Machine-learning estimates, not calculations

estimated r2SCAN predicts that the calcium–vacancy pair moving on the carbon sublattice in 4H-silicon carbide (q=+2) has a migration barrier of 4.5 eV. surrogate HSE06 gives the S_N-F_i complex in wurtzite gallium nitride (P63mc) an Eb (positive if bound) for neutral defects of 3.19 eV. estimated r2SCAN gives C migration by the vacancy mechanism in GaAs (F-43m) (zinc-blende, on As's site, paired with a vacancy of As, charge -2) a migration barrier of 2.58 eV. surrogate HSE06 predicts that the S_O-Ta_Sn complex in rutile tin dioxide (P42/mnm) (remark: shallow levels aren't counted) has a trap level Et − Ev (+5/+7) of 0.49 eV. surrogate HSE06 gives the C_Si-P_Si complex in diamond cubic silicon (Fd-3m) an Eb (positive if bound) for C_Si[0] + P_Si[+1] + 2 e⁻ → (C_Si-P_Si)[-1] of 0.17 eV. estimated HSE06 predicts that the Si_Hf-Li_i complex in o-hafnia (Pca21) has an Eb (positive if bound) for neutral defects of 1.55 eV. estimated HSE06 predicts that the Al_In-Re_In complex in cubic indium(III) oxide (remark: shallow levels aren't counted) has a trap level Et − Ev (+1/+2) of 2.32 eV. surrogate HSE06 gives the silicon–vacancy pair moving on the oxygen sublattice in hexagonal lanthana (q=0) a migration barrier of 2.07 eV. ML-estimated HSE06 gives the Ca_Al-Mo_Al complex in w-aluminum nitride (remark: shallow levels aren't counted) an acceptor ionization energy (-1/0) of 3.88 eV. estimated r2SCAN predicts that interstitial beryllium (Be_i) diffusion in fluorite-type calcium fluoride (q=+2) has a migration barrier of 0.85 eV. surrogate HSE06 predicts that the gallium–vacancy pair moving on the oxygen sublattice in tetragonal zirconium dioxide (q=-1) has a migration barrier of 2.95 eV. surrogate r2SCAN gives interstitial cobalt (Co_i) diffusion in bixbyite yttria (q=0) a migration barrier of 0.75 eV. ML-estimated HSE06 predicts that the Al_Mo-Se_S complex in 2H-molybdenum disulphide has an Eb (positive if bound) for Al_Mo[-2] + Se_S[0] → (Al_Mo-Se_S)[-2] of 0.03 eV. ML-estimated HSE06 predicts that the Al_B-Li_i complex in h-boron nitride has an Eb (positive if bound) for Al_B[0] + Li_i[+1] → (Al_B-Li_i)[+1] of 0.54 eV. estimated r2SCAN predicts that interstitial silicon (Si_i) diffusion in diamond-cubic germanium (q=-2) has a migration barrier of 0.71 eV. surrogate HSE06 gives the Ti_Si-Zr_Si complex in beta-silicon nitride (remark: shallow levels aren't counted) an acceptor ionization energy (-1/0) of 3.48 eV. estimated HSE06 predicts that the S_O-H_i complex in argutite (germania) has an Eb (positive if bound) for EF at the VBM of -0.93 eV. surrogate HSE06 gives N on O's site next to interstitial O in α-quartz SiO2 (P3221) an Eb (positive if bound) for N_O[0] + O_i[0] → (N_O-O_i)[0] of 2.02 eV. estimated HSE06 gives the Fe_i-Na_i complex in corundum (aluminum oxide) an Eb (positive if bound) for neutral defects of 0.72 eV. ML-HSE06 predicts that the In_Hf-Si_Hf complex in HZO (Pc) (ordered arrangement of the alloy atoms) (remark: shallow levels aren't counted) has a trap level Et − Ev (0/+1) of 0.65 eV. estimated HSE06 predicts that the B_Ga-Ge_Ga complex in monoclinic gallium(III) oxide has an Eb (positive if bound) for B_Ga[+1] + Ge_Ga[+1] → (B_Ga-Ge_Ga)[+2] of -0.22 eV. ML-HSE06 predicts that the Li_Ga-Si_Ga complex in cubic gallium phosphide has an Eb (positive if bound) for Li_Ga[-2] + Si_Ga[+1] → (Li_Ga-Si_Ga)[-1] of 0.77 eV. ML-predicted HSE06 gives N on O's site next to interstitial F in cubic Sc2O3 (Ia-3) (remark: shallow levels aren't counted) a trap level Et − Ev (0/+1) of 2.12 eV. surrogate HSE06 gives the Cd_Si-F_i complex in zinc blende SiGe (F-43m) (ordered arrangement of the alloy atoms) an Eb (positive if bound) for Cd_Si[-2] + F_i[-1] → (Cd_Si-F_i)[-3] of -0.4 eV. ML-HSE06 gives the iodine–vacancy pair moving on the tellurium sublattice in zinc blende cadmium telluride (q=-1) a migration barrier of 1.9 eV. ML-estimated HSE06 gives the As_O-Co_i complex in wurtzite zinc oxide (P63mc) (remark: shallow levels aren't counted) a trap level Et − Ev (+1/+2) of 1.32 eV. ML-HSE06 predicts that the F_As-Mn_i complex in CuAu-I ordered InGaAs2 (P-4m2) (ordered arrangement of the alloy atoms) has an Eb (positive if bound) for EF at midgap of 0.49 eV. surrogate HSE06 gives the Ca_In-O_In complex in IGZO (P2/m) (ordered arrangement of the alloy atoms) an Eb (positive if bound) for Ca_In[-1] + O_In[+1] → (Ca_In-O_In)[0] of 0.92 eV. surrogate HSE06 predicts that N on Se's site next to interstitial F in 2H-WSe2 (P63/mmc) (remark: shallow levels aren't counted) has a trap level Et − Ev (-2/-1) of 0.73 eV. surrogate HSE06 predicts that the N_O-Ti_Hf complex in zircon-type hafnium silicate has an Eb (positive if bound) for N_O[0] + Ti_Hf[0] → (N_O-Ti_Hf)[0] of 0.31 eV.